Estimates, from a fitted model

SrU2Cd3 (room temperature) — ML-estimated volume per atom V₀: 28.3 Å³